Predictions of a model fitted to DFT for materials that may not exist

Q: What does ML-DFT (r2SCAN) give for In2Ba4MgCa [Imm2]?
A: The plasma frequency along the direction where it is lowest is 1.32 eV.

Task: estimate the ML-r²SCAN+rVV10 result for Rb2TiTl2OsBr8F4 [R-3m].
Answer: splitting between the lowest CB and the next like-spin CB 0.01 eV